Estimated by a model fitted to DFT

| Crystal | Theory | Remark | Result |
|---|---|---|---|
| orthorhombic Ta5B6 (010)/tetragonal YB4 (001) | estimated r2SCAN+rVV10 | - | interface separation energy 3.37 J/m² |
| fcc Au (100)/orthorhombic CoB (110) | estimated r2SCAN+rVV10 | - | interface separation energy 2.94 J/m² |
| I23 Bi12GeO20(100) on I23 Bi12SiO20(100) | estimated r2SCAN+rVV10 | - | interface separation energy 1.13 J/m² |
| Ga (010) coating on YF3 (010) | estimated r2SCAN+rVV10 | this method failed a lab check: a work of adhesion's change between two substrates | work of interfacial separation per unit area 0.25 J/m² |
| monoclinic Co2Al9 (001)/orthorhombic SiSe2 (010) | estimated r2SCAN+rVV10 | this method failed a lab check: work of separation | interface separation energy 0.72 J/m² |
| cubic YZn (110)/fcc Pt (100) | estimated r2SCAN+rVV10 | - | interface separation energy 4.95 J/m² |
| cubic AlAs (100)/tetragonal AlInAs2 (100) [zincblende (110)] | estimated r2SCAN+rVV10 | - | interface separation energy 1.16 J/m² |
| C2/m TiO(20-1) on Fm-3m Mg2Si(111) | estimated r2SCAN+rVV10 | this method failed a lab check: work of separation | interface separation energy 1.1 J/m² |
| orthorhombic ScGe (001)/hexagonal WSe2 (0001) | estimated r2SCAN+rVV10 | this method failed a lab check: work of separation | interface separation energy 0.51 J/m² |
| cubic Mo3Ga (110)/orthorhombic Nb2C (100) | estimated r2SCAN+rVV10 | - | interface separation energy 5.05 J/m² |
| tetragonal CdGeAs2 (100)/tetragonal ZnSnAs2 (100) | estimated r2SCAN+rVV10 | - | interface separation energy 0.95 J/m² |
| Pm-3m TbHg(111) on F-43m InSb(111)A | estimated r2SCAN+rVV10 | this method failed a lab check: work of separation | interface separation energy 2.04 J/m² |
| I41/amd Mo2N(101) on Pmn21 Cu2MgSiSe4(010) | estimated r2SCAN+rVV10 | this method failed a lab check: work of separation | interface separation energy 1.91 J/m² |
| wurtzite-derived Zn2PN3 (100)/trigonal AlPO4 (10-10) | estimated r2SCAN+rVV10 | - | interface separation energy 0.61 J/m² |
| Li(110) on SiC(110) (zinc blende structure) | estimated r2SCAN+rVV10 | this method failed its lab check | work of interfacial separation per unit area 2.27 J/m² |
| rhombohedral B13C2 (01-12)/bcc Nb (110) | estimated r2SCAN+rVV10 | - | interface separation energy 5 J/m² |
| Fm-3m ThN(100) on P63/mmc AuSn(0001) | estimated r2SCAN+rVV10 | - | interface separation energy 2.29 J/m² |
| cubic V3Ge (100)/cubic antiperovskite Ca3PN (100) | estimated r2SCAN+rVV10 | this method failed a lab check: work of separation | interface separation energy 2.11 J/m² |
| hexagonal Pd2Si (10-10)/body-centered tetragonal In (101) | estimated r2SCAN+rVV10 | - | interface separation energy 2.05 J/m² |
| Ce(001) on Y2Si2O7(111) (thortveitite structure) | estimated r2SCAN+rVV10 | this method failed a lab check: a work of adhesion's change between two substrates | work of interfacial separation per unit area 1.39 J/m² |
| orthorhombic LaYO3 (001)/orthorhombic Ag2SO4 (011) | estimated r2SCAN+rVV10 | - | interface separation energy 1.26 J/m² |
| cubic NiAl (110)/orthorhombic KAuO2 (010) | estimated r2SCAN+rVV10 | this method failed a lab check: work of separation | interface separation energy 0.34 J/m² |
| bcc Li (100)/hexagonal BaNiO3 (11-20) | estimated r2SCAN+rVV10 | this method failed a lab check: work of separation | interface separation energy 2.29 J/m² |
| P63/mmc Mo2GaC(10-10) on Fm-3m Cu(110) | estimated r2SCAN+rVV10 | - | interface separation energy 2.19 J/m² |